compound; space group; case; theory; phonon thermal diffusivity D_ph [mm²/s]
C₄H₁₂N₁₄O₂; P2₁/c; T = 300 K; ML-r²SCAN+rVV10; 1.1
Ra₂CaB₂O₆; R-3m; T = 300 K; ML-r2SCAN; 0.8
In₂Zn₅S₈; P2; T = 300 K; ML-r2SCAN; 5
Ni₂Zn₃Zr₅Na₁₀O₂₀; I4₁/a; T = 300 K; ML-r2SCAN; 1.0
ZnTeS2; P-421m; at 300 K; ML-r²SCAN+rVV10; 1.9
Th6Zr4Sb10O45; Cmce; at 300 K; ML-r2SCAN; 2.5
YBa₂AsGe; Cmc2₁; T = 300 K; ML-r²SCAN+rVV10; 1.1
Sb₂TeSe₄; I4/m; T = 300 K; ML-r²SCAN+rVV10; 0.8
AgCuZnZrSe4; I-4; at 300 K; ML-r²SCAN+rVV10; 0.6
Ca2BiF; P4/nmm; at 300 K; ML-r2SCAN; 1.9
HgThV2O8; I-4c2; at 300 K; ML-r2SCAN; 0.8
CrPb₂SbO₆; P2₁/c; T = 300 K; ML-r²SCAN+U; 0.6
CaH₂; Pnma; T = 300 K; ML-r2SCAN; 8
MgBiO₄B; Pnma; T = 300 K; ML-r2SCAN; 1.6
ScCu₂NaF₈; P4/mcc; T = 300 K; ML-r²SCAN+U; 0.7
HgO; Imm2; T = 300 K; ML-r2SCAN; 1.8